Machine-learning estimates, not calculations

| crystal | space group | system | functional | remark | result |
|---|---|---|---|---|---|
| θ-Al2O3 | - | vacancy-mediated P_O (V_O partner) in the +3 charge state | surrogate r2SCAN | - | migration barrier 2.4 eV |
| β-Ga2O3 | - | Ga vacancy next to interstitial vanadium | estimated HSE06 | shallow levels aren't counted | ε(1+/2+) − E_v 1.38 eV |
| 3C-SiC | F-43m | Sc replacing a C atom next to Ti replacing a C atom | estimated HSE06 | shallow levels aren't counted | transition level for +2/+1 relative to the VBM 0.72 eV |
| monoclinic HfO2 | P21/c | complex of K at an interstitial site and the C-on-Hf substitution at nearest-neighbour separation | estimated HSE06 | - | binding energy evaluated at mid-gap 1.19 eV |
| silicon | - | B occupying one Si site next to one As atom in place of a host Si atom | ML-estimated HSE06 | - | binding energy of the neutral pair 1.51 eV |
| monoclinic ZrO2 | - | Ag replacing a Zr atom next to W replacing a Zr atom | ML-predicted HSE06 | shallow levels aren't counted | (-2/-3) level measured from the valence band maximum 4.19 eV |
| α-quartz SiO2 | P3221 | As on O's site next to interstitial Fe | ML-estimated HSE06 | shallow levels aren't counted | energy of the 0/-1 transition above the valence band top 5.8 eV |
| AlN | P63mc | N-site P with an adjacent N vacancy, q = +3, wurtzite | ML-r2SCAN | - | activation energy for migration 3.39 eV |
| HfZrO4 | Pc | Ge on the Zr site next to Sr in place of one Hf atom, an ordered alloy | ML-estimated HSE06 | - | binding energy of the complex formed via Ge_Zr(+1) + Sr_Hf(0) → Ge_Zr–Sr_Hf(+1) 0.91 eV |
| β-Si3N4 | - | nearest-neighbour configuration of an extra Fe atom between lattice sites and a single S atom replacing N | surrogate HSE06 | - | stabilization energy of the pair in S_N(-1) + Fe_i(-2) → S_N–Fe_i(-3) 0.73 eV |
| wurtzite GaN | - | Te_N + V_N complex carrying total charge 0 | ML-predicted r2SCAN | - | migration energy 4.63 eV |
| hafnon, HfSiO4 | - | Te on O's site next to interstitial Co | ML-estimated HSE06 | shallow levels aren't counted | thermodynamic charge transition level (+5/+4) from the valence band 0.46 eV |